Machine-learning estimates, not calculations

1. monoclinic hafnium oxide (space group No. 14), complex of a B-for-Hf substitution and a Lu-for-Hf substitution: ML-predicted hybrid DFT (HSE06) (remark: shallow levels aren't counted) transition level below conduction band (-2/-3) 0.19 eV
2. titanium dioxide (space group No. 136), interstitial Co (Coᵢ) diffusion, rutile, q=+2: ML-DFT (r2SCAN) migration barrier 0.7 eV
3. α-alumina, complex of a Ta-for-Al substitution and a missing Al atom: estimated hybrid DFT (HSE06) binding energy (positive if they attract) (Ta_Al(0) + v_Al(-3) → Ta_Al–v_Al(-3)) 0.59 eV
4. β-gallium oxide (space group No. 12), complex of a F interstitial and a Li interstitial: estimated hybrid DFT (HSE06) binding energy (positive if they attract) (Fermi level at the conduction band's bottom) 0.9 eV
5. sinoite (disilicon dinitride oxide), complex of a B-for-Si substitution and interstitial O: ML-estimated hybrid DFT (HSE06) binding energy (positive if they attract) (Fermi level at the valence band's top) 1.37 eV
6. zincblende gallium arsenide, complex of a Cu-for-Ga substitution and a Ta-for-Ga substitution: surrogate hybrid DFT (HSE06) binding energy (positive if they attract) (Cu_Ga(-1) + Ta_Ga(+2) → Cu_Ga–Ta_Ga(+1)) 0.66 eV
7. molybdenite (molybdenum disulfide) (space group No. 194), complex of a Cu-for-Mo substitution and a Li interstitial: ML-predicted hybrid DFT (HSE06) binding energy (positive if they attract) (Cu_Mo(-2) + Li_i(+1) → Cu_Mo–Li_i(-1)) 1.12 eV
8. rhombohedral lanthanum aluminate, complex of a C-for-O substitution and a Li interstitial: ML-estimated hybrid DFT (HSE06) binding energy (positive if they attract) (C_O(0) + Li_i(+1) → C_O–Li_i(+1)) 0.4 eV